These calculated values have been blurred a little, so none is exact

Compound	System	Theory	Remark	Transition level for +4/+3 relative to the VBM [eV]
cubic In2O3	C_O-Si_In complex	approximate HSE06	C_O–Si_In(+4) has rearranged away from the named sites; C_O–Si_In(+3) has rearranged away from the named sites	1.6